Machine-learning estimates, not calculations

ML-HSE06 predicts that the Ag_Hf-K_Hf pair in HfO2 (space group Pca21) (remark: shallow levels aren't counted) has a ε(-1/-2) above the valence band maximum of 1.26 eV.

ML-predicted HSE06 gives Bi on Si's site next to F on C's site in 4H-SiC (space group P63mc) a binding energy with pair and constituents neutral of 3.12 eV.

estimated HSE06 predicts that the nearest-neighbour pair of Re occupying one Zr site and Cl at a site normally held by O in baddeleyite (ZrO2) (remark: shallow levels aren't counted) has a transition level above valence band (0/-1) of 4.45 eV.

surrogate HSE06 predicts that Ti on Ga's site next to interstitial Cl in wurtzite GaN has a binding energy, neutral complex from neutral partners of 1.42 eV.

ML-predicted HSE06 gives substitutional K on the Al sublattice beside an As_Al substitution in α-Al2O3 a binding energy with pair and constituents neutral of 6.46 eV.

estimated HSE06 gives a nearest-neighbor pair of nickel on the aluminum site and a Ca_Al substitution in wurtzite AlN (remark: shallow levels aren't counted) a thermodynamic -1/-2 level above the valence band of 2.14 eV.

surrogate HSE06 gives the nearest-neighbour pair of the B_Si substitutional defect and Y at a site normally held by Si in silicon a binding energy (positive if they attract) (B_Si(-1) + Y_Si(-1) → B_Si–Y_Si(-2)) of 0.05 eV.

ML-predicted HSE06 predicts that the nearest-neighbour configuration of the C_i defect and La at a site normally held by Hf in HfZrO4 (space group Pc) (an ordered alloy) (remark: shallow levels aren't counted) has a transition level above valence band (-1/-3) of 3.85 eV.